These calculated values have been blurred a little, so none is exact.

In this work, the migration barrier (in all three dimensions) for Cl migration by the vacancy mechanism in In2O3 (Ia-3, bixbyite, on O's site, paired with a vacancy of O, charge +3) at the approximate DFT (r2SCAN) level is about 1.9 eV.
According to approximate r2SCAN+rVV10, the unrelaxed work of separation for the Ga(010)–SnS monolayer interface (remark: the sheet didn't stay whole) equals about 0.09 J/m².
For the transition level below conduction band (+1/0) for the O_Se-Re_W associate in 2H-tungsten diselenide (No. 194), the approximate hybrid DFT (HSE06) value is 0.60 eV.
The approximate hybrid DFT (HSE06) functional places the migration barrier (along [0 0 1]) for helium interstitial migration in β-silicon nitride (q = 0) at about 0.07 eV.
The approximate r2SCAN+rVV10 with HSE06 band edges functional places the hole barrier from the lower sheet into the upper for a vertical Bi2Se3/WSe2 heterostructure of monolayers (remark: unreliable, as it has next to no gap; this method failed a lab check: barrier for holes) at 1.1 eV.
For a system consisting of the P_Si-Si_Hf associate in tetragonal hafnium silicate (No. 141), the approximate hybrid DFT (HSE06) metastable transition level above valence band (-2/-3) is 5.6 eV.
Approximate DFT (r2SCAN) puts the transition level above valence band (-2/-4) for the Si_Al-Va_Al associate in alpha-alumina (No. 167) (remark: Si_Al–v_Al(-4) may not be converged; Si_Al–v_Al can rearrange into a lower defect) at 7.19 eV.
The approximate DFT (r2SCAN) binding energy (positive if they attract) (La_Ca(0) + Na_Ca(-1) → La_Ca–Na_Ca(-1)) for La on Ca's site next to Na on Ca's site in CaF2 (Fm-3m) is -0.1 eV.
Result for Zn0.75Mg0.25S0.0625Te0.9375/InAs, strained to InAs (110) (remark: this method failed a lab check: barrier for electrons), approximate HSE06 + SOC level, electron barrier from the first layer into the second: about -1.47 eV.
For the unrelaxed work of separation of crystalline Hf on amorphous ZrO2 with 2 O/nm² between them (remark: a learned potential made the glass), approximate DFT (r2SCAN) yields about 4.8 J/m².
With approximate hybrid DFT (HSE06), the metastable transition level above valence band (+1/0) for the C_O-F_O associate in monoclinic ordered Hf0.5Zr0.5O2 (No. 7, ordered alloy) is about 2.8 eV.
As for the C_O-Sr_Hf associate in monoclinic ordered Hf0.5Zr0.5O2 (No. 7, ordered alloy) (remark: the host may rearrange around C_O–Sr_Hf(+2)), the metastable transition level below conduction band (+3/+2) with approximate hybrid DFT (HSE06) comes out at about 3.76 eV.
Checked the approximate DFT (r2SCAN) segregation energy (from the interior of GaAs) for Ga- or In-site Sn at the In0.5Ga0.5P-on-GaAs(001) interface (sheet concentration of 1.56×10¹⁴ atoms/cm²) and got -0.04 eV.
The approximate hybrid DFT (HSE06) number for the valence band offset (GaAs less Ge) of the interface of GaAs on Ge(110) is -0.51 eV.
The entry for C substituting for Ge at the interface between GaAs and the Ge(110) substrate (sheet concentration of 1.46×10¹⁴ atoms/cm²) records the approximate hybrid DFT (HSE06) segregation energy (from the interior of Ge) as about -0.21 eV.
In approximate r2SCAN (VASP, relaxed), the shift of the electron barrier associated with S for Si in plane 2 (site 1, with 4 Si as neighbours) at a contact of amorphous Ti0.50Si0.50 on Si, wide sample 3 is -0.05 eV.
The value we adopt for the approximate hybrid DFT (HSE06) segregation energy (from the interior of GaAs) of Ge in place of Al or Ga at the interface of AlAs on GaAs(001) (1.56×10¹⁴ per cm²) is about -0.11 eV.
If approximate hybrid DFT (HSE06) is used for the Li_Ga-S_O associate in monoclinic gallium oxide, the resulting transition level below conduction band (+2/0) is about 2.25 eV.
